Crystal  Symmetry  Functional  Result
U4SiMo  P1  ML-DFT (r2SCAN)  interband ε2 (1 eV) 70
SrMgAs2S8F2  P1  ML-r2SCAN+U+rVV10  density 2.95 g/cm³